Task: estimate the ML-r²SCAN result for amorphous Fe₀.₆₁Si₀.₂Mo₀.₁₄P₀.₀₅ (remark: a learned potential made the glass).
Answer: mean coordination 12.3

Task: estimate the ML-r²SCAN result for Ca₃Ga₂Rh₂Al₄ in P3̄m1.
Answer: interband ε2 (0.5 eV) 52